Surrogate-model predictions

Formula & Functional & Remark & Interfacial work of separation [J/m^2] \\
\hline
cubic TiRu(100) deposited on rock-salt HoAs(100) & estimated r²SCAN+rVV10 & - & 2.6 \\
body-centered tetragonal In(101) deposited on rhombohedral Ba3Nb2O8(0001) & estimated r²SCAN+rVV10 & this method failed a lab check: work of separation & 0.5 \\